Within ML-r²SCAN+rVV10 with HSE06 band edges, the La<sub>2</sub>O<sub>3</sub> (0001) (P-3m1)/C (111) (Fd-3m) heterointerface, coincidence cell 3 is found to have a valence offset (film less substrate) of -1.26 eV.

Ia-3 Lu2O3(110) on P-3m1 SrMg2As2(0001) was studied in ML-r²SCAN+rVV10 with HSE06 band edges, where its valence offset (film less substrate) equals -3.14 eV.

the CdS (11-20) (P6<sub>3</sub>mc)/BaB<sub>2</sub>Se<sub>6</sub> (001) (Cmce) heterointerface was studied in ML-r²SCAN+rVV10 with HSE06 band edges, where its valence offset (film less substrate) equals -0.39 eV.

Within ML-r²SCAN+rVV10 with HSE06 band edges, the CaMg<sub>2</sub>As<sub>2</sub> (0001) (P-3m1)/AlN (10-10) (P6<sub>3</sub>mc) heterointerface is found to have a valence offset (film less substrate) of 2.22 eV.